Estimates for ideal, clean interfaces

At the ML-estimated r2SCAN+rVV10 level, Pnma Sb2S3(100) on Fm-3m RbCl(110) shows an interface separation energy of 0.24 J/m².
At the ML-estimated r2SCAN+rVV10 level, Fm-3m Au(111) on I4/mmm HfH2(112) shows an interface separation energy of 2.67 J/m².
At the ML-estimated r2SCAN+rVV10 level, a cubic nickel monoaluminide (110)/cubic SrTl(110) stack shows an interface separation energy of 1.85 J/m².
According to ML-estimated r2SCAN+rVV10, P21/c As2Se3(010) on Fm-3m CaSe(100) has an interface separation energy of 0.39 J/m².